Estimates, from a fitted model

# ML-estimated electron work function [eV]; ML-estimated Debye temperature [K]; ML-estimated polycrystalline Young's modulus [GPa]; ML-estimated thermal conductivity [W/m·K]
H2I6Te | 4.8 113 15.2 0.75
SnTe4V2 | 4.7 193 65 1.2
DyHg3 | 4.0 144 54 22
Bi0.1Te2W0.9 | 5.0 142 49.1 3.1
Nd1.7Ba1.3Mn2S7 | 4.4 266 70 1.1
NdO6 | 5.3 272 41.3 1.4
Cr7S8 | 5.0 310 72 3.5
Nb2S4Si | 4.8 378 126 4.5
BiFTe | 5.2 151 34.4 1.1
CoFeO2 | 4.5 460 151 7.6
CaGa6 | 4.0 278 67 21
TmV3 | 3.5 245 83 7.7
LaOSr3 | 2.8 194 39.3 3.7
GaSSn | 4.8 222 51 7.4
Mg0.97Si1.03N2 | 4.9 906 284 23
BrTbTe | 4.7 161 36.7 1.4
Ni2Ti5 | 4.0 382 138 4.8
NaInS1.7Se0.3 | 4.7 276 62 1.3
Ga2V | 4.5 409 185 5.4
SiZr3 | 3.6 312 166 6.6
AgBr3CsHgI | 5.0 91.8 14.2 0.20
AlEu3Ge3 | 3.1 238 77 1.3
Ca3Se4Sn | 3.9 272 76 1.6
Te6Y | 4.8 140 32.5 14